# ML estimates for known or invented materials (not first-principles results)

[ML-r2SCAN+rVV10 with HSE06 band edges] Co(0001) contact to 1L PtTe2 (remark: this method failed a lab check): n-SBH = 0.92 eV
[ML-r2SCAN+rVV10 with HSE06 band edges] monolayer WS2 on HfTe2 (remark: this method failed a lab check): n-SBH = 1.06 eV
[ML-r2SCAN+rVV10 with HSE06 band edges] monolayer GaS on Tl(10-10) (remark: this method failed a lab check): n-SBH = 0.36 eV
[ML-r2SCAN+rVV10 with HSE06 band edges] Ag(100) contact to 1L Sb2Te3 (remark: this method failed a lab check): n-SBH = -0.30 eV